To the reader: each result here is what a machine-learned model estimates the named functional would give, not a calculation or measurement. Some random noise has been added.

Density functional theory with ML-predicted HSE06 hybrid DFT puts the complex binding energy (neutral defects, positive = bound) for the Bi–Ru complex (Bi_Ga–Ru_i) in cubic GaAs at 0.67 eV.
Based on ML-predicted r2SCAN+rVV10, the film-substrate work of separation (including relaxation, with the impurity remaining on the surface where it is more stable) for a layer of TiN (001) on a substrate of LaAlO3 (11-20) (rhombohedral perovskite structure) with S impurities at 9.9e14 cm⁻² sandwiched between them (remark: this method failed a lab check: a work of adhesion's change between two substrates) is estimated at 0.61 J/m².
For the work of separation (relaxed, with the impurity staying on whichever surface gives the lower energy) for Hf-ended HfB2 (0001) (aluminium diboride structure) covered first with N impurities at 1.2e15 cm⁻² and then with Ru (0001) (remark: not checked against measurements), the ML-predicted r2SCAN meta-GGA value is 2.0 J/m².
Using ML-predicted HSE06 hybrid DFT, we find that the association energy (neutral defects, energy cost of separating the pair) for a niobium–antimony defect pair (Nbᵢ–Sb_As) in zinc-blende aluminum arsenide (F4̄3m) is 0.8 eV.
The ML-predicted HSE06 hybrid DFT functional places the binding energy (positive if they attract) (between neutral defects) for a complex of the W interstitial and Ti-site Pd in anatase TiO₂ (I4₁/amd) at about 5.9 eV.
Within ML-predicted r2SCAN+rVV10, the work of separation (relaxed separated slabs minus the joined interface, per unit area, with the impurity on its preferred side) for Ni (001) bonded to CaF2 (111) (fluorite structure) with 3.4 atoms/nm² of H in between (remark: this method failed a lab check: a work of adhesion's change between two substrates) comes to 0.6 J/m².
Method: ML-predicted r2SCAN meta-GGA; property: energy of segregation (dopant at the optimal interface site minus dopant in the semiconductor); structure: a single Hf interstitial at the interface that Si (110) forms with CaGe (remark: an idealized interface); value: about -1.5 eV.
In ML-predicted r2SCAN meta-GGA, the segregation energy (best interface site versus semiconductor bulk, negative values favour pile-up) associated with interstitial Cl at an interface site in the BaSi/Si (001) stack (remark: an idealized interface) is about -4.20 eV.
Next is Sb (0001) on Re-ended ReB2 (0001) (rhenium diboride structure) with 1.14 ML of Cr between them (remark: this method has passed no lab check, and failed one on pairs that react), where ML-predicted r2SCAN+rVV10 puts the interfacial work of separation (both surfaces relaxed, impurity retained by the one that binds it more strongly) at 2.90 J/m².
For the complex formed when the Ag_i defect joins the dopant-decorated vacancy Zn4V in silicon, we find the ML-predicted HSE06 hybrid DFT trapping energy (energy released when the neutral cluster binds one more neutral interstitial) to be 2.58 eV.
ML-predicted HSE06 hybrid DFT puts the capture energy (drop in energy on adding one neutral interstitial to the neutral cluster) for a single Sc interstitial trapped by a complex of one vacancy and one Sb on adjoining lattice sites in Si-I at 3.25 eV.
According to ML-predicted r2SCAN meta-GGA, the segregation energy for Mo at an interstitial site at the buried interface of NbH2-covered Si (110) (remark: an idealized interface) equals about -2.2 eV.
Within ML-predicted HSE06 hybrid DFT, the binding energy (positive if they attract) (between neutral defects) for Br on Si's site next to interstitial N in zinc-blende SiGe (F-43m, an ordered alloy) comes to 1.4 eV.
The predicted total complex binding energy (summed formation energies of the neutral constituents minus that of the neutral cluster) for the vacancy-centred Sb2SeV cluster in diamond-cubic Ge, using ML-predicted HSE06 hybrid DFT, is about 5.4 eV.
This section concerns a vacancy of B next to Sn on B's site in cubic BAs (F-43m), whose E_b for neutral pair from neutral constituents (energy released on pairing) in ML-predicted HSE06 hybrid DFT is about 1.5 eV.
